Surrogate-model predictions

## NbPd3 (112) [I4/mmm]/YSi2 (10-11) [P6/mmm]
ML-estimated r²SCAN+rVV10 results
work per unit area to separate the interface into two free surfaces: 3 J/m²

## ThNi2 (0001) [P6/mmm]/BaCl2 (001) [Pnma]
ML-estimated r²SCAN+rVV10 results
remark: this method failed a lab check: work of separation
work per unit area to separate the interface into two free surfaces: 0.6 J/m²

## ZrSiSe (001) [P4/nmm]/ThN (100) [Fm-3m]
ML-estimated r²SCAN+rVV10 results
work per unit area to separate the interface into two free surfaces: 1.9 J/m²

## Ir2P (100) [Fm-3m]/MnIr (112) [P4/mmm]
ML-estimated r²SCAN+rVV10 results
work per unit area to separate the interface into two free surfaces: 5 J/m²

## CuAu (110) [P4/mmm]/Zr2Ni (211) [I4/mcm]
ML-estimated r²SCAN+rVV10 results
work per unit area to separate the interface into two free surfaces: 3.8 J/m²

## Nd (0001) [P6_3/mmc]/HfRu (111) [Pm-3m]
ML-estimated r²SCAN+rVV10 results
work per unit area to separate the interface into two free surfaces: 3.5 J/m²

## Ta2Ni (110) [I4/mcm]/MgI2 (0001) [P-3m1]
ML-estimated r²SCAN+rVV10 results
remark: this method failed a lab check: work of separation
work per unit area to separate the interface into two free surfaces: 0.5 J/m²

## Ra (100) [Im-3m]/La2O3 (01-11) [P-3m1]
ML-estimated r²SCAN+rVV10 results
remark: this method failed a lab check: work of separation
work per unit area to separate the interface into two free surfaces: 0.5 J/m²

## ScAl3C3 (0001) [P6_3/mmc]/MoSe2 (0001) [P6_3/mmc]
ML-estimated r²SCAN+rVV10 results
work per unit area to separate the interface into two free surfaces: 1.3 J/m²

## TbZn (100) [Pm-3m]/YSi2 (11-20) [P6/mmm]
ML-estimated r²SCAN+rVV10 results
work per unit area to separate the interface into two free surfaces: 2.4 J/m²

## Cr3Si (110) [Pm-3n]/HfSi (110) [Pnma]
ML-estimated r²SCAN+rVV10 results
work per unit area to separate the interface into two free surfaces: 4.2 J/m²

## HfMo2 (111) [Fd-3m]/Ta2GaC (0001) [P6_3/mmc]
ML-estimated r²SCAN+rVV10 results
work per unit area to separate the interface into two free surfaces: 6.3 J/m²

## Sr4P2O (001) [I4/mmm]/SiO2 (10-11) [P3_221]
ML-estimated r²SCAN+rVV10 results
work per unit area to separate the interface into two free surfaces: 2.2 J/m²

## Bi (0001) [R-3m]/CoAl (100) [Pm-3m]
ML-estimated r²SCAN+rVV10 results
work per unit area to separate the interface into two free surfaces: 2.6 J/m²

## MnPd (101) [P4/mmm]/La (100) [Fm-3m]
ML-estimated r²SCAN+rVV10 results
work per unit area to separate the interface into two free surfaces: 2.7 J/m²

## YbHg (110) [Pm-3m]/CdZnTe2 (100) [P-4m2] [zincblende (110)]
ML-estimated r²SCAN+rVV10 results
remark: this method failed a lab check: work of separation
work per unit area to separate the interface into two free surfaces: 1.2 J/m²